This document contains no calculations or measurements, only machine-learned estimates of what each named method would give. Some random noise has been added.

The dopant segregation energy (positive if the dopant prefers the semiconductor interior to every interface site) that ML-estimated DFT-r2SCAN assigns to an extra Nb atom between lattice sites at the interface of Na (bcc) on SiGe (001) (remark: an idealized interface) is -1.15 eV.
What does ML-estimated r2SCAN+rVV10 give for the relaxed film-substrate work of separation of TiN (001) on Mo5Si3 (101) with C at an areal density of 3.8 nm^-2 trapped beneath the film (remark: this method has passed no lab check, and failed one on pairs that react)? 2.2 J m-2.
For reference, the ML-estimated DFT-r2SCAN segregation energy per dopant atom for an extra Ti atom between lattice sites where a-Sc0.9Al0.1O1.5 meets Si (001) (remark: an idealized interface; a learned potential made the glass) is -2.93 eV.
Checked the ML-estimated DFT-r2SCAN relaxed work of adhesion for CuAu (101) on Hf-terminated HfB2 (0001) with Al at a coverage of 0.33 ML where the two meet (remark: not checked against measurements) and got 3.6 J m-2.
The segregation energy (minimum dopant energy over interface sites minus its energy within the semiconductor) obtained with ML-estimated DFT-r2SCAN for interstitial H at the Ge (001) face beneath a layer of a-Lu0.8Nb0.2O1.7 (remark: an idealized interface; a learned potential made the glass) is -0.60 eV.
The ML-estimated DFT-r2SCAN functional places the segregation energy per atom (most stable interface position minus a position inside the semiconductor) for a substitutional Sb atom at the interface of Si (001) with an overlayer of a-Al0.6Nd0.4O1.5 (remark: an idealized interface; a learned potential made the glass) at -0.2 eV.
We consider C substituting for Si at the Si (111) face beneath a layer of Hf5Ge3 (remark: an idealized interface), for which the ML-estimated DFT-r2SCAN solute segregation energy (energy with the dopant at its preferred interface site less that with it in the semiconductor) is about -2.48 eV.
This section concerns Ga occupying one Si site at the interface between Nb3Ge (A15) and Si (111) (remark: an idealized interface), whose dopant segregation energy in ML-estimated DFT-r2SCAN is -1.05 eV.
This section concerns the Y3Si5 (AlB2 type with ordered vacancies)/Ge (001) heterointerface hosting a single Ru interstitial (remark: an idealized interface), whose segregation energy (energy change on moving the dopant from inside the semiconductor to its most stable interface site) in ML-estimated DFT-r2SCAN is -3.54 eV.
With the ML-estimated DFT-r2SCAN functional, the segregation energy (best interface site versus semiconductor bulk, negative values favour pile-up) for Ge at a site normally held by Si located at the Si (110)/Nb3Rh (relaxed from COD 1538197) boundary (remark: an idealized interface) works out to about 0.1 eV.
